Machine-learning estimates, not calculations

When a complex of Lu in place of one Hf atom and a Na_i interstitial in monoclinic HfO2 is calculated with ML-HSE06, the binding energy of the complex formed via Lu_Hf(-1) + Na_i(+1) → Lu_Hf–Na_i(0) is 0.33 eV. When an extra Fe atom between lattice sites next to the P_Si substitutional defect in diamond cubic Si (space group Fd-3m) is calculated with ML-HSE06, the pair binding energy at total charge 0 is 0.01 eV. We ran surrogate HSE06 on the C_Y-Ca_Y complex in C-type Y2O3 (remark: shallow levels aren't counted) and found that its (+2/+1) level measured from the valence band maximum is 0.63 eV. When the B-on-Ga substitution immediately neighbouring Zr substituting for Ga in α-GaN is calculated with surrogate HSE06, the energy lowering upon pairing, B_Ga(0) + Zr_Ga(+1) → B_Ga–Zr_Ga(+1) is 0.16 eV. When one P atom in place of a host Zr atom next to Ag on the Hf sublattice in Hf0.5Zr0.5O2 in hafnia's polar orthorhombic form, with Hf and Zr in alternate (001) planes is calculated with ML-estimated HSE06 (remark: shallow levels aren't counted), the position of the +1/0 level above the VBM is 0.78 eV. We ran ML-HSE06 on a single Te atom replacing N immediately neighbouring Sn occupying one Si site in beta-Si3N4 and found that its binding energy associated with Sn_Si(0) + Te_N(+1) → Sn_Si–Te_N(+1) is 0.02 eV. We ran ML-predicted HSE06 on the nearest-neighbour configuration of Al substituting for B and the Ni_i defect in bulk hexagonal BN and found that its binding energy for E_F pinned at the valence band's top is 0.56 eV. When Sr on the Sn sublattice as a nearest neighbour of a single Te atom replacing O in rutile SnO2 is calculated with ML-HSE06 (remark: shallow levels aren't counted), the (0/-2) level measured from the valence band maximum is 2.18 eV. We ran ML-HSE06 on the first-neighbour pair formed by the N-on-C substitution and one K atom in an interstitial position in C (space group Fd-3m) (remark: shallow levels aren't counted) and found that its ε(+2/+1) − E_V is 1.53 eV. When interstitial Cu and Bi occupying one Si site on neighbouring sites in 3C-SiC is calculated with ML-predicted HSE06 (remark: shallow levels aren't counted), the E(+2/0) − E_VBM is 1.65 eV. We ran surrogate HSE06 on the first-neighbour pair formed by Zn on the Ti sublattice and substitutional Sr on the Ti site in rutile TiO2 (remark: shallow levels aren't counted) and found that its distance of the -2/-4 level below the conduction band is 2.32 eV. We ran ML-estimated HSE06 on a complex of Ag replacing a Zr atom and a Zr vacancy in monoclinic ZrO2 and found that its pair binding energy (Ag_Zr(-3) + v_Zr(-1) → Ag_Zr–v_Zr(-4)) is 0.46 eV. We ran ML-predicted HSE06 on the Nb_Ga-V_Ga pair in zinc-blende GaAs and found that its binding energy in the neutral charge state is 1.7 eV. We ran ML-estimated HSE06 on La at a site normally held by Al and one Li atom in place of a host Al atom on neighbouring sites in wurtzite AlN (remark: shallow levels aren't counted) and found that its +2/+1 thermodynamic level (from VBM) is 0.07 eV. When a single Cu atom replacing Al adjacent to Ga occupying one O site in α-Al2O3 is calculated with surrogate HSE06, the charge-neutral pair binding energy is 4.76 eV. When a nearest-neighbor pair of a Ga interstitial and a Ti atom occupying a Ga site in beta-Ga2O3 (space group C2/m) is calculated with ML-HSE06, the binding energy for Ti_Ga(0) + Ga_i(+1) → Ti_Ga–Ga_i(+1) is 0.29 eV. We ran estimated HSE06 on interstitial Li next to interstitial vanadium (V, which isn't a vacancy) in diamond-cubic Ge (space group Fd-3m) and found that its binding energy (positive if they attract) (Fermi level at the valence band's top) is -0.23 eV. When the Li_W substitutional defect next to the Ti-on-W substitution in bulk 2H-WSe2 is calculated with ML-estimated HSE06 (remark: shallow levels aren't counted), the transition level above valence band (-2/-3) is 1.23 eV. We ran ML-HSE06 on Sn on the In sublattice paired with B occupying one In site at nearest-neighbour distance in bixbyite In2O3 (space group Ia-3) and found that its binding energy associated with B_In(0) + Sn_In(+1) → B_In–Sn_In(+1) is 0.07 eV. We ran ML-predicted HSE06 on interstitial lithium beside lanthanum on the zirconium site in zircon, ZrSiO4 (remark: shallow levels aren't counted) and found that its 0/-2 thermodynamic level (from VBM) is 6.08 eV. We ran ML-HSE06 on Sn at a site normally held by In and the Ge_In substitutional defect on neighbouring sites in InGaZnO4 (space group P2/m) (an ordered alloy) and found that its charge-neutral pair binding energy is -0.39 eV. When the 1NN complex of the F interstitial with the Li interstitial in α-quartz SiO2 is calculated with surrogate HSE06, the charge-conserving binding energy for F_i(-1) + Li_i(+1) → F_i–Li_i(0) is 1.49 eV. When a complex of P on the Ge site and substitutional S on the Si sublattice in zinc-blende SiGe (space group F-43m) (an ordered alloy) is calculated with ML-predicted HSE06 (remark: shallow levels aren't counted), the energy of the +1/0 transition above the valence band top is 0.92 eV. We ran ML-predicted r2SCAN on Si-site Zn with an adjacent Si vacancy in NiSi (space group Pnma) (orthorhombic) and found that its kinetic barrier to long-range diffusion is 1.76 eV. When N_int carrying total charge +1 in SnO (space group P4/nmm) (tetragonal) is calculated with ML-predicted r2SCAN, the hopping barrier for long-range diffusion is 1.23 eV. When the 1NN complex of a single Sc atom replacing Cu with the Cu_i defect in Cu2O (space group Pn-3m) is calculated with ML-HSE06 (remark: shallow levels aren't counted), the ε(+2/+1) − E_V is 0.42 eV. When the C_O-Sb_Ge pair in quartz-type GeO2 is calculated with ML-estimated HSE06, the fixed-charge binding energy for C_O(-1) + Sb_Ge(+1) → C_O–Sb_Ge(0) is 1.91 eV. We ran ML-predicted HSE06 on Cr migration by the interstitial mechanism in Y3Al5O12 (space group Ia-3d) (garnet, charge +2) and found that its diffusion barrier is 0.89 eV. When the nearest-neighbour pair of the Y-on-W substitution and Ta at a site normally held by W in 2H-WS2 is calculated with ML-predicted HSE06, the complex binding energy with E_F at mid-gap is -0.53 eV. When interstitial Co next to interstitial Li in rock-salt MgO is calculated with ML-predicted HSE06 (remark: shallow levels aren't counted), the ε(+4/+3) − E_V is 0.64 eV. When Sn_i, q = 0 in LaAlO3 (rhombohedral) is calculated with ML-HSE06, the migration barrier is 0.92 eV. We ran estimated HSE06 hybrid DFT on vanadium at an interstitial site next to C replacing O in alpha-BeO and found that its E_b (energy cost of separating the pair) for (C_O-vanadium_i) (q = +1) from C_O (q = -1) + vanadium_i (q = +2) is 4.38 eV.